# Neural-network predictions (not first-principles results)

[ML-r²SCAN] trigonal Sr2AlSnGe5 (space group P-3m1), (Al_Sn + Sn_Al) defect complex, charge: 0: site-exchange energy for two neighboring atoms = 0.31 eV